Values estimated by a neural network (not simulated directly):

[ML-HSE06 hybrid DFT] Ra3Pb2O3 (P4/nmm): estimated band gap = 0.00 eV
[ML-r2SCAN+rVV10] film of Ir(001) on NbB(010) (remark: this method failed a lab check): work of separation = 5.84 J/m²
[ML-r2SCAN+rVV10] CaTi2O4(001)/t-ZrO2(101) (remark: this method failed a lab check): work of separation = 1.76 J/m²
[an ML model of the study of adsorption in HSE06 (starting from r2SCAN's structures)] ZnFe2O4(331) (Fd-3m): adsorption energy of CH3 by HSE06 = 0.02 eV
[ML-r2SCAN+rVV10 on a learned potential's paths] B3GaAs4 (P-43m), B migration by the vacancy mechanism, charge: 3, path: the easiest: migration barrier = 3.07 eV
[ML-HSE06 with spin–orbit coupling] In0.3125Ga0.6875As/In0.375Ga0.625As0.8125Sb0.1875, pseudomorphic on GaAs(001) (remark: this method failed a lab check): hole barrier from the first layer into the second = -0.32 eV
[ML-r2SCAN+rVV10] 2L-Mo6AgAs6 (remark: this method failed a lab check): work of separation = 0.414 J/m²
[ML-r2SCAN+rVV10] Co(0001) on TaN-ended Ta2N(10−11) (ε-Fe2N structure) (remark: this method failed a lab check): work of separation = 3.25 J/m²
[ML-HSE06 hybrid DFT] Hf5Cr9Te11Se6 (Immm): estimated band gap = 0.00 eV
[ML-r2SCAN meta-GGA] SrPbAu2F10 (P1): hole mass = 8.8 m_e
[ML-r2SCAN with hybrid band edges] MgO gate dielectric on 1L-WS2 (remark: a learned potential made the glass; this method failed a lab check): electron barrier = 2.62 eV
[ML-r2SCAN+rVV10 with HSE06 band edges] LaSe2 (P21/c), N substituting for Se (remark: further charges may be stable): transition level above valence band (0/-1) = 0.02 eV
[ML-r2SCAN+rVV10] K6Ti6GeTeS15 (P1): estimated band gap = 1.08 eV
[ML-HSE06 hybrid DFT] Tl2GeTe4(201) (C2/m), from the bulk band edges: ionization energy = 4.90 eV
[ML-HSE06 with spin–orbit coupling] MgS/GaAs0.9375Sb0.0625, pseudomorphic on ZnSe(001) (remark: this method failed a lab check): hole barrier from the first layer into the second = -2.46 eV
[ML-r2SCAN meta-GGA] BeZnSn2As4 (I-4), at a temperature of 300 K: isotopically pure lattice thermal conductivity = 19.5 W/(m K)
[ML-r2SCAN meta-GGA] amorphous SiO2/HfO2 with an oxide layer of 75% Ti and 25% Zr (remark: a learned potential made the glass; this method failed a lab check; the HfO2 is largely crystalline): threshold shift = -0.066 V
[ML-r2SCAN meta-GGA] NaPO3 (P-1): electronic permittivity by r2SCAN = 2.29
[ML-r2SCAN+rVV10 with HSE06 band edges] BaSe(100)/InGaO3(0001) heterojunction, lattice match 2: valence offset (film less substrate) = 2.44 eV
[ML-r2SCAN+rVV10] Nb3Te(111)/Nb2AlC(0001) (remark: this method failed a lab check): work of separation = 4.16 J/m²
[ML-HSE06 hybrid DFT] SrBeCdO3 (P4322): electronic permittivity = 3.60
[ML-r2SCAN+U] RbMnCl3 (Pm-3m): estimated band gap = 4.71 eV
[ML-r2SCAN+U+rVV10] Li7Mn16NbFe8O34 (P-1): shear modulus = 61 GPa
[ML-r2SCAN with HSE06 band edges] ScB2 on Si(001) (remark: this method failed a lab check): electron barrier = 0.29 eV